Learned estimates of DFT results.

Q: What does ML-r²SCAN give for Mn₅Lu₂S₈ (space group I4/mmm)?
A: The compression modulus is 72 GPa.

Q: What does ML-r²SCAN give for Ba₂AgZn₄Si₃ (space group P-4m2)?
A: The compression modulus is 63 GPa.